Surrogate-model predictions

Q: What does surrogate r2SCAN+rVV10 give for TiRu(100) (Pm-3m) on YPt2(110) (Fd-3m)?
A: The work of interfacial separation is 4.23 J m-2.